Estimated by a model fitted to DFT

Task: estimate the surrogate r²SCAN+rVV10 result for a TiO (20-1) [C2/m]/V3B4 (001) [Immm] stack.
Answer: work of interfacial separation 5.55 J/m²

Task: estimate the surrogate r²SCAN+rVV10 result for I4/mmm VNi3(112) on P-3m1 Ge2Sb2Te5(0001) (remark: this method failed a lab check: work of separation).
Answer: work of interfacial separation 1.79 J/m²

Q: What does surrogate r²SCAN+rVV10 give for P6/mmm CoSn(20-21) on P-31m Ta2N(0001)?
A: The work of interfacial separation is 4.15 J/m².

Task: estimate the surrogate r²SCAN+rVV10 result for an Ag2SeO4 (001) [Fddd]/Al4CO4 (110) [Cmc21] stack.
Answer: work of interfacial separation 1.12 J/m²

Q: What does surrogate r²SCAN+rVV10 give for a MgPd (111) [Pm-3m]/KZnF3 (110) [Pm-3m] stack (remark: this method failed a lab check: work of separation)?
A: The work of interfacial separation is 1.1 J/m².

Q: What does surrogate r²SCAN+rVV10 give for an YOF (0001) [R-3m]/CdTe (100) [F-43m] stack?
A: The work of interfacial separation is 0.27 J/m².

Q: What does surrogate r²SCAN+rVV10 give for a Pt2Ge (10-10) [P-62m]/MgF2 (100) [P42/mnm] stack (remark: this method failed a lab check: work of separation)?
A: The work of interfacial separation is 0.35 J/m².

Q: What does surrogate r²SCAN+rVV10 give for W (110) on MoB2 (10−14) (remark: this method has passed no lab check, and failed one on pairs that react)?
A: The work of separation (WoS) is 4.51 J/m².

Task: estimate the surrogate r²SCAN+rVV10 result for Ca (111) on Mo-terminated SrMoO3 (001) (remark: this method has passed no lab check, and failed one on pairs that react).
Answer: work of separation (WoS) 2.15 J/m²

Q: What does surrogate r²SCAN+rVV10 give for C2/m Ni3Sn4(001) on Cmcm ScGe2(010)?
A: The work of interfacial separation is 2.06 J/m².

Task: estimate the surrogate r²SCAN+rVV10 result for a TaB2 (10-11) [P6/mmm]/Rh2O3 (010) [Pbcn] stack (remark: this method failed a lab check: work of separation).
Answer: work of interfacial separation 3.15 J/m²

Task: estimate the surrogate r²SCAN+rVV10 result for a LiGa (111) [Fd-3m]/Cd (0001) [P63/mmc] stack.
Answer: work of interfacial separation 0.93 J/m²

Q: What does surrogate r²SCAN+rVV10 give for a V3Ge (100) [Pm-3n]/Ca4Sb2O (001) [I4/mmm] stack (remark: this method failed a lab check: work of separation)?
A: The work of interfacial separation is 1.87 J/m².

Task: estimate the surrogate r²SCAN+rVV10 result for a La (0001) [P63/mmc]/LaMg2 (111) [Fd-3m] stack.
Answer: work of interfacial separation 1.96 J/m²

Q: What does surrogate r²SCAN+rVV10 give for Li(110) on Re-ended ReB2(0001) (rhenium diboride structure) (remark: this method has passed no lab check, and failed one on pairs that react)?
A: The work of separation (WoS) is 2.29 J/m².

Task: estimate the surrogate r²SCAN+rVV10 result for a Cr5B3 (112) [I4/mcm]/Er2O2Se (0001) [P-3m1] stack (remark: this method failed a lab check: work of separation).
Answer: work of interfacial separation 2.41 J/m²